These calculated values have been blurred a little, so none is exact

w-aluminum nitride, Y substituting for Al complexed with an Al vacancy / approximate HSE06 (remark: Y_Al–v_Al can rearrange into a lower defect) / E(−1/−2) - E_VBM: 2.92 eV
c-silicon, substitutional Au complexed with substitutional C / approximate HSE06 / E(0/−1) - E_VBM: 0.93 eV
alpha-quartz SiO2 in P3221, Ga on Si's site next to N on O's site / approximate HSE06 / E(+1/0) - E_VBM: 1.48 eV
HZO in Pc, Ga substituting for Hf complexed with Si substituting for Hf, long-range-ordered alloy / approximate HSE06 / E(0/−1) - E_VBM: 1.21 eV
baddeleyite (zirconia), F substituting for O complexed with F substituting for O / approximate HSE06 (remark: at or just beyond a band edge in HSE06) / E(0/−1) - E_VBM: 4.83 eV
wurtzite GaN in P63mc, F on N's site next to Ge on Ga's site / approximate HSE06 / E(+3/+1) - E_VBM: 0.95 eV
IGZO in P2/m, Ga-on-Zn antisite defect complexed with N substituting for O, long-range-ordered alloy / approximate HSE06 (remark: Ga_Zn–N_O(+4) may not be converged) / E(+4/+1) - E_VBM: 0.24 eV
alpha-Al2O3 in R-3c, Si on Al's site next to interstitial H / approximate HSE06 (remark: Si_Al–H_i(-2) has rearranged away from the named sites) / E(−1/−2) - E_VBM: 6.83 eV